{"compound": "monoclinic LaYH₂ICl₃", "space_group": "C2/m", "method": "ML-r2SCAN+rVV10", "energy of formation [eV/atom]": -1.94}
{"compound": "orthorhombic BaSO₄ (barium sulphate)", "space_group": "Cmcm", "system": "(001) slab", "method": "ML-r2SCAN+rVV10", "surface energy [J/m2]": 0.47}
{"compound": "4H-SiC(000-1) with a HfW₂ overlayer", "method": "ML-r2SCAN with HSE06 band edges", "remark": "this method failed a lab check", "electron barrier [eV]": 1.53}
{"compound": "CdS0.8125Te0.1875/HgSe on InP(001)", "method": "ML-HSE06 with spin–orbit coupling", "remark": "this method failed a lab check", "hole barrier from the first layer into the second [eV]": -0.53}
{"compound": "LiTa3Ni4", "space_group": "R-3m", "system": "(02-21) surface", "method": "ML-r²SCAN", "work function [eV]": 3.95}
{"compound": "monoclinic Zn₁₇O₂₄", "space_group": "P2/m", "method": "ML-r2SCAN+U", "shear modulus [GPa]": 46.2}
{"compound": "orthorhombic Hf₂CuAl₃", "space_group": "Cmmm", "method": "ML-r²SCAN", "bulk modulus [GPa]": 125}
{"compound": "monoclinic Zn₃Te₂Se", "space_group": "Cc", "system": "interstitial H atom, in the growth limit that most favours this defect", "method": "ML-r2SCAN+rVV10 with HSE06 band edges", "remark": "further charges may be stable", "formation energy with Fermi level in mid gap [eV]": 2.17}
{"compound": "a-As₄₉Se₂₇In₂₄", "method": "ML-r²SCAN", "remark": "a learned potential made the glass", "static dielectric constant": 19.2}
{"compound": "rhombohedral Ca₇Zr(LaO₃)₆", "space_group": "R-3", "system": "native O interstitial", "method": "ML-r2SCAN with HSE06 band edges", "remark": "further charges may be stable", "transition level above valence band (0/-1) [eV]": 2.18}
{"compound": "a-Al₀.₈₁La₀.₁₉O₁.₅", "method": "ML-HSE06", "remark": "a learned potential made the glass", "estimated gap with tail states [eV]": 5.29}
{"compound": "(110)-oriented triclinic Ga₃SiPd₇W surface", "space_group": "P-1", "method": "ML-r²SCAN", "work function [eV]": 4.64}
{"compound": "a-SiO₂-Y₂O₃ (27.4 mol% Y₂O₃, balance SiO₂)", "method": "ML-r²SCAN", "remark": "a learned potential made the glass", "estimated gap with tail states [eV]": 4.68}
{"compound": "(221)-oriented cubic La₃GdSi surface", "space_group": "Pm-3m", "method": "ML-r2SCAN+rVV10", "surface energy [J/m2]": 0.99}
{"compound": "(10-11)-oriented trigonal Zr₇B₈N₃ surface", "space_group": "P-3m1", "method": "ML-RPBE", "adsorption energy of H by RPBE [eV]": -0.93}
{"compound": "In0.5625Ga0.4375As0.6875Sb0.3125/In0.5Ga0.5As on In0.125Ga0.875As(001)", "method": "ML-HSE06 with spin–orbit coupling", "remark": "this method failed a lab check", "electron barrier from the first layer into the second [eV]": -0.09}
{"compound": "triclinic Ca₅Zn₄Ga₂Cu₈Sn₇", "space_group": "P1", "method": "ML-r²SCAN", "energy of formation [eV/atom]": -0.33}
{"compound": "triclinic Cs₂LuYSi₂S₈", "space_group": "P1", "method": "ML-r²SCAN", "shear modulus [GPa]": 14.1}
{"compound": "monoclinic KLa₂OsO₆", "space_group": "Pc", "method": "ML-r²SCAN", "mean electron mass [m_e]": 8.1}
{"compound": "cubic K₈SnSb₄", "space_group": "Fd-3m", "system": "missing Sb atom, in the growth limit that most favours this defect", "method": "ML-r2SCAN+rVV10 with HSE06 band edges", "remark": "further charges may be stable", "formation energy with Fermi level in mid gap [eV]": 0.94}
{"compound": "crystalline V₃IrN₄/ZrO₂ interface", "method": "ML-r²SCAN", "remark": "a learned potential made the glass; this method failed a lab check", "effective work function [eV]": 3.99}
{"compound": "(110)-oriented tetragonal Cu₃TaO₄ surface", "space_group": "I-4", "system": "from the bulk band edges", "method": "ML-r²SCAN", "ionization energy [eV]": 5.19}
{"compound": "cubic KTaO₃(110) deposited on cubic Dy₂O₃(110)", "method": "ML-r2SCAN+rVV10", "remark": "this method failed a lab check", "work of separation [J/m²]": 1.40}
{"compound": "orthorhombic BaTeO₃ (barium tellurite)", "space_group": "Pnma", "method": "ML-HSE06", "estimated band gap [eV]": 4.64}
{"compound": "monoclinic K₇TlCa₄Br₁₆", "space_group": "Cm", "method": "ML-r²SCAN", "electronic permittivity by r2SCAN": 2.75}
{"compound": "film of Pd(001) on Ta-terminated Ta₂B(001)", "method": "ML-r2SCAN+rVV10", "remark": "this method failed a lab check", "work of separation [J/m²]": 5.69}
{"compound": "AlAs₀.₃₁₂₅P₀.₅Sb₀.₁₈₇₅–In₀.₃₁₂₅Al₀.₆₈₇₅As₀.₇₅P₀.₂₅ heterointerface (substrate: InP(001))", "method": "ML-HSE06 with spin–orbit coupling", "remark": "this method failed a lab check", "hole barrier from the first layer into the second [eV]": 0.10}
{"compound": "CaLa2VO6", "space_group": "P21/c", "method": "ML-r2SCAN+U", "mean electron mass [m_e]": 5.4}
{"compound": "bilayer of TaNi₂Te₃", "method": "ML-r2SCAN+rVV10", "remark": "this method failed a lab check", "work of separation [J/m²]": 0.354}
{"compound": "Sc4Al3Ge", "space_group": "Pmm2", "method": "ML-r²SCAN", "estimated band gap [eV]": 0.00}
{"compound": "In0.8125Al0.1875As0.5P0.5/In0.375Al0.625As on InP(110)", "method": "ML-HSE06 with spin–orbit coupling", "remark": "this method failed a lab check", "electron barrier from the first layer into the second [eV]": 0.31}
{"compound": "rhombohedral AgCeO₂", "space_group": "R-3m", "method": "ML-r²SCAN", "shear modulus [GPa]": 22.2}